Estimates from a network trained on simulations for known or invented materials (not calculations).

ML-DD-RSH-CAM run on Lu2Ti4O11 [No. 15], Nb dopant on a Ti site (Nb_Ti) (remark: further charges may be stable) finished: (0/-) charge transition level above the VBM = 5.4 eV